Estimated by a model fitted to DFT

| Crystal | Functional | Remark | Work of separation [J/m²] |
|---|---|---|---|
| Pnma SrNbO3(010) on Pca21 ZrO2(100) | ML-predicted r²SCAN+rVV10 | this method failed a lab check: work of separation | 1.46 |
| I4/m Ti₅Se₄(110)/Fm-3m Rh(111) junction | ML-predicted r²SCAN+rVV10 | - | 2.55 |
| P63/mmc Zr(10-10) on Fm-3m ZrO2(111) | ML-predicted r²SCAN+rVV10 | this method failed a lab check: work of separation | 1.86 |
| Fdd2 Ag2O3(110) on R-3m Sb2Te3(0001) | ML-predicted r²SCAN+rVV10 | - | 1.37 |
| Fm-3m NbN(100) on Pa-3 PdSb2(110) | ML-predicted r²SCAN+rVV10 | - | 1.52 |
| I4/mmm VNi₃(101)/Pm-3m NbO(100) junction | ML-predicted r²SCAN+rVV10 | - | 4.28 |
| P4₂/mnm Ti₂N(110)/P6₃mc CdSe(10-10) junction | ML-predicted r²SCAN+rVV10 | this method failed a lab check: work of separation | 2.47 |
| P6₃/mmc AuSn(0001)/P-3m1 SiTe₂(01-11) junction | ML-predicted r²SCAN+rVV10 | - | 1.12 |
| Fd-3m LiGa(110)/Pm-3m YZn(111) junction | ML-predicted r²SCAN+rVV10 | - | 1.88 |
| Cmcm Hf₃AlN(001)/R-3 CaPdF₆(01-12) junction | ML-predicted r²SCAN+rVV10 | this method failed a lab check: work of separation | 6.82 |
| Fm-3m Pt(100) on P-3m1 Sc2C(01-11) | ML-predicted r²SCAN+rVV10 | - | 4.72 |
| Fdd2 Y₃Ge₅(001)/Pnma LaLuO₃(100) junction | ML-predicted r²SCAN+rVV10 | this method failed a lab check: work of separation | 1.09 |
| Pm-3m HoHg(100)/Im-3m Na(110) junction | ML-predicted r²SCAN+rVV10 | - | 1.08 |
| Pm-3m ScPd3(111) on P63/mmc Nb2AlC(0001) | ML-predicted r²SCAN+rVV10 | - | 4.44 |
| Fm-3m PbS(100)/Fm-3m SnF₃(100) junction | ML-predicted r²SCAN+rVV10 | - | 0.24 |
| Cmc2₁ Gd₃GaO₆(110)/C2/c SrSiO₃(100) junction | ML-predicted r²SCAN+rVV10 | - | 1.43 |
| P4₃2₁2 Y₂Ge₂O₇(001)/P2₁3 RuGe(100) junction | ML-predicted r²SCAN+rVV10 | - | 1.11 |
| P6₃mc BeO(10-10)/C2/m AlNbO₄(20-1) junction | ML-predicted r²SCAN+rVV10 | - | 0.56 |
| Pm-3m ThRh₃(110)/Pnma GeS(001) junction | ML-predicted r²SCAN+rVV10 | this method failed a lab check: work of separation | 2.81 |
| Immm V₃B₄(001)/Pm-3n Nb₃Sn(110) junction | ML-predicted r²SCAN+rVV10 | - | 5.15 |
| P-3m1 CaCd₂P₂(0001)/P4₃2₁2 ZnP₂(001) junction | ML-predicted r²SCAN+rVV10 | - | 0.71 |
| FeB-structured ZrSi(210) covered by W(110) | ML-predicted r²SCAN+rVV10 | this method has passed no lab check, and failed one on pairs that react | 4.05 |
| Fm-3m Au(100) on F-43m VFeSb(110) | ML-predicted r²SCAN+rVV10 | this method failed a lab check: work of separation | 2.67 |
| P4/mmm TiAl(001)/F-43m AlAs(110) junction | ML-predicted r²SCAN+rVV10 | this method failed a lab check: work of separation | 2.85 |